Estimates, from a fitted model

Columns: ML-estimated modulus of compression [GPa]; ML-estimated CTE [10⁻⁶ K⁻¹]; ML-estimated total thermal conductivity [W/(m K)]
CdCo4Cu2HgS8 | 80 9.1 1.65
Lu2BaGa2O7 | 140 8.6 2.67
Hf3Bi2 | 100 9.8 4.00
SmRh2Ge2 | 130 11.3 18.4
Mn0.8Fe0.2 | 120 17.2 9.7
Co2.25Rh0.75As1.1 | 180 13.7 8.7
silver monohydride | 55 25.3 3.47
AlGeMo2 | 190 9.0 14.5